At the ML-r²SCAN+rVV10 shifted to the HSE06 gap level, K3Ba3Ag3I4Cl8 [P21/m] shows a predicted onset above band gap of 0.213 eV. At the ML-r²SCAN shifted to the HSE06 gap level, In₂TeSe₄ [C2/m, No. 12] shows a predicted onset above band gap of 0.453 eV. At the ML-r²SCAN shifted to the HSE06 gap level, WTiGd₄Se₄O₇ [P1, No. 1] shows a predicted onset above band gap of 0.130 eV. At the ML-r²SCAN shifted to the HSE06 gap level, In₃Ag₂RbF₁₂ [P2/c, No. 13] shows a predicted onset above band gap of 0.858 eV. At the ML-r²SCAN shifted to the HSE06 gap level, Al₂₂Sr₇O₄₀ [Pmmn, No. 59] shows a predicted onset above band gap of 0.750 eV. According to ML-r²SCAN+U shifted to the HSE06 gap, VBaF₄ [Cmc2₁, No. 36] has a predicted onset above band gap of 1.077 eV. At the ML-r²SCAN+rVV10 shifted to the HSE06 gap level, Sr₄AsNSe [Cmcm, No. 63] shows a predicted onset above band gap of 0.386 eV. According to ML-r²SCAN+U shifted to the HSE06 gap, GeAs₅P₆O₂₄ [P1, No. 1] has a predicted onset above band gap of 0.131 eV. At the ML-r²SCAN shifted to the HSE06 gap level, KC₂O₃N₂H₃ [P2₁/m, No. 11] shows a predicted onset above band gap of 0.073 eV. At the ML-r²SCAN+rVV10 shifted to the HSE06 gap level, KSbSSe [Cc, No. 9] shows a predicted onset above band gap of 0.134 eV. At the ML-r²SCAN+rVV10 shifted to the HSE06 gap level, ZnLaSrFrSe₆ [Cmcm, No. 63] shows a predicted onset above band gap of 0.517 eV. According to ML-r²SCAN+rVV10 shifted to the HSE06 gap, C10H9ClN4S [P-1] has a predicted onset above band gap of 0.058 eV. At the ML-r²SCAN+rVV10 shifted to the HSE06 gap level, AuAgIn₂Zn₂Cl₄F₆ [C2, No. 5] shows a predicted onset above band gap of 0.258 eV. At the ML-r²SCAN+U shifted to the HSE06 gap level, Ga₃CoO₆ [R3, No. 146] shows a predicted onset above band gap of 0.100 eV. At the ML-r²SCAN shifted to the HSE06 gap level, BiNi₄Cr₄Ta₃O₂₀ [P1̄, No. 2] shows a predicted onset above band gap of 0.082 eV. According to ML-r²SCAN shifted to the HSE06 gap, Zn₃LiSr₇As₆P [C2/m, No. 12] has a predicted onset above band gap of 0.295 eV.